Machine-learning estimates for materials that may not exist (not simulated directly).

ML-r2SCAN with HSE06's shift run on a-Al2O3–HfO2–SrO (29 mol% Al2O3, 38.7 mol% HfO2, 32.3 mol% SrO) (remark: a learned potential made the glass; this method failed a lab check) finished: refractive index at a wavelength of 633 nm = 1.81